1. amorphous Si62Se38 oxide: ML-r²SCAN+rVV10 (remark: a learned potential made the glass) material density 3.02 g/cc
2. amorphous Si48B23Zr17Sr12 oxide: ML-r²SCAN+rVV10 (remark: a learned potential made the glass) material density 3.03 g/cc
3. amorphous Co<sub>75</sub>Zr<sub>25</sub>: ML-DFT (r2SCAN) (remark: a learned potential made the glass) material density 8.18 g/cc
4. amorphous Si<sub>17</sub>Ge<sub>14</sub>Se<sub>69</sub>: ML-r²SCAN+rVV10 (remark: a learned potential made the glass) material density 3.64 g/cc
5. amorphous Fe<sub>46</sub>Zr<sub>21</sub>P<sub>22</sub>Hf<sub>11</sub>: ML-DFT (r2SCAN) (remark: a learned potential made the glass) material density 7.81 g/cc
6. amorphous Mo<sub>55</sub>B<sub>27</sub>Ta<sub>18</sub>: ML-DFT (r2SCAN) (remark: a learned potential made the glass) material density 10.70 g/cc
7. amorphous Mg<sub>53</sub>Co<sub>25</sub>B<sub>22</sub>: ML-DFT (r2SCAN) (remark: a learned potential made the glass) material density 3.26 g/cc
8. amorphous Ge39As20Se23Te18: ML-r²SCAN+rVV10 (remark: a learned potential made the glass) material density 4.99 g/cc
9. amorphous 50.8SiO<sub>2</sub>-32.1HfO<sub>2</sub>-13.5WO<sub>3</sub>-3.6Ga<sub>2</sub>O<sub>3</sub> (mol%): ML-r²SCAN+rVV10 (remark: a learned potential made the glass) material density 4.82 g/cc
10. amorphous Al<sub>0.84</sub>La<sub>0.16</sub>O<sub>1.147</sub>N<sub>0.235</sub>: ML-r²SCAN+rVV10 (remark: a learned potential made the glass) material density 3.83 g/cc
11. amorphous La26S74: ML-r²SCAN+rVV10 (remark: a learned potential made the glass) material density 4.44 g/cc
12. amorphous Si55Ba32Co13 oxynitride with 87% N: ML-r²SCAN+rVV10 (remark: a learned potential made the glass) material density 4.31 g/cc
13. amorphous 55.2SnO<sub>2</sub>-22.7Na<sub>2</sub>O-22.1SiO<sub>2</sub> (mol%): ML-r²SCAN+rVV10 (remark: a learned potential made the glass) material density 4.57 g/cc
14. amorphous 59BaO-41HfO<sub>2</sub> (mol%): ML-r²SCAN+rVV10 (remark: a learned potential made the glass) material density 6.65 g/cc
15. amorphous Zr<sub>45</sub>Y<sub>26</sub>Ti<sub>29</sub>: ML-DFT (r2SCAN) (remark: a learned potential made the glass) material density 5.40 g/cc
16. amorphous Se<sub>41</sub>Ge<sub>18</sub>Si<sub>41</sub>: ML-r²SCAN+rVV10 (remark: a learned potential made the glass) material density 3.66 g/cc